Machine-learning estimates for possibly hypothetical materials

crystal, method, Schottky barrier Φ_n [eV]
ruthenium (0001) coating on lanthanum gallate (120), ML-r²SCAN+rVV10 with HSE06 band edges, 2.49
K(110) on ZnGa2O4(001) (spinel structure), ML-r²SCAN+rVV10 with HSE06 band edges, -0.04
titanium nitride (001) coating on indium tantalate (010), ML-r²SCAN+rVV10 with HSE06 band edges, 1.12
iridium (001) coating on calcium fluoride (110), ML-r²SCAN+rVV10 with HSE06 band edges, 4.88
nickel (001) coating on tantalum(V) nitride (110), ML-r²SCAN+rVV10 with HSE06 band edges, 0.52
antimony (0001) coating on tellurium dioxide (100), ML-r²SCAN+rVV10 with HSE06 band edges, 1.94
lead (001) coating on magnesium titanate (10−14), ML-r²SCAN+rVV10 with HSE06 band edges, 0.95
Ag(001) on Nb2O5(110) (B-type pentoxide structure), ML-r²SCAN+rVV10 with HSE06 band edges, 1.12